Compound  Space group  Case  Functional  Remark  Result
Sr2Th5Mg3N10  P3121  -  ML-r²SCAN  -  hole effective mass mp* 1.76 m_e
C13H13BrO3S  P-1  -  ML-r2SCAN+rVV10  -  estimated band-gap energy 3.49 eV
MnOSe  Pmn21  -  ML-r²SCAN  -  elastic shear modulus 29.5 GPa
Al2BiAs  I-42d  (112) surface, from the bulk band edges  ML-r2SCAN+rVV10  -  IP 5.04 eV
LaGaO3–SrZrxHf1−xO3 (x = 0.5) heterointerface, (001) orientation, at the in-plane lattice constant of SrSnO3  -  -  an ML model of a dielectric-dependent hybrid + SOC  this method failed a lab check  barrier height for holes going from LaGaO3 to SrZr0.5Hf0.5O3 0.54 eV
TaN(10-10) [P-6m2]/rock-salt LiI(111) junction, coincidence cell 2  -  -  ML-r2SCAN+rVV10  this method failed a lab check  work of separation per unit area 0.38 J m⁻²
Zn3SnBr6F2  P-1  -  ML-HSE06  -  estimated band-gap energy 4.10 eV
β-AlInxGa1−xO3 (x = 0.25)–β-Al1.5In0.25Ga0.25O3 heterointerface, (010) orientation, at the in-plane lattice constant of β-Ga2O3  -  -  an ML model of a dielectric-dependent hybrid + SOC  this method failed a lab check  barrier height for electrons going from β-AlIn0.25Ga0.75O3 to β-Al1.5In0.25Ga0.25O3 0.35 eV